Neural-network predictions for real and hypothetical materials (not simulated directly):

1. Mn5PdGa2 (I4/mmm): ML-DFT-r2SCAN mean sound speed 3.02 km/s
2. Ga2Al (C2/m): ML-DFT-r2SCAN mean sound speed 2.39 km/s